Estimated by a model fitted to DFT

## R-3m RbPrSe2(0001)/R-3m Al4C3(0001) stack
surrogate r2SCAN+rVV10 results
interface separation energy: 0.25 J/m2